{"compound": "orthorhombic Zr₃N₄", "system": "H interstitial", "method": "an ML model of the study of a defect (r2SCAN, against HSE06's band edges)", "remark": "further charges may be stable", "defect's formation energy in mid-gap, under the growth that favours it [eV]": 0.66}
{"compound": "Lu₇YTa₈O₃₂", "space_group": "C2", "system": "O monovacancy, in the growth that favours it most", "method": "ML-r2SCAN with HSE06 band edges", "remark": "further charges may be stable", "formation energy with Fermi level in mid gap [eV]": -0.15}
{"compound": "MgSiAs₂", "space_group": "I4̄2d", "system": "Ni replacing Si, in the growth that favours it most", "method": "ML-r2SCAN with HSE06 band edges", "remark": "further charges may be stable", "formation energy with Fermi level in mid gap [eV]": 2.11}
{"compound": "Ba₂SbAs", "space_group": "Cm", "system": "O replacing As, in the growth that favours it most", "method": "ML-r2SCAN+rVV10 with HSE06 band edges", "remark": "further charges may be stable", "formation energy with Fermi level in mid gap [eV]": 1.56}